A fitted model's guesses for known or invented materials (not simulated directly):

We ran ML-r²SCAN+rVV10 on Tl3CaCl5 (P41) and found that its m$_h$* is 2.4 m_e.
When C$_{17}$H$_{15}$ClO$_2$V (P$\bar{1}$) is calculated with ML-r²SCAN+rVV10, the m$_h$* is 26 m_e.
When Be$_2$Pr$_3$LiNa$_2$H$_{16}$ (P2$_1$) is calculated with ML-DFT-r2SCAN, the m$_h$* is 1.8 m_e.
We ran ML-DFT-r2SCAN on germanium monosulfide (GeS) (P4$_2$/mnm) and found that its m$_h$* is 0.27 m_e.